| Crystal | Symmetry | Theory | Optical dielectric constant |
|---|---|---|---|
| CaZrSiF₂ | #156 | ML-r2SCAN | 11.7 |